Estimates for ideal, clean interfaces

compound  functional  work per unit area to separate the interface into two free surfaces [J/m²]
cubic Sc₃InN(110)/cubic CoGa(110)  estimated r2SCAN+rVV10  2.3
cubic BaTe(100)/cubic Ca₃BiN(100)  estimated r2SCAN+rVV10  0.81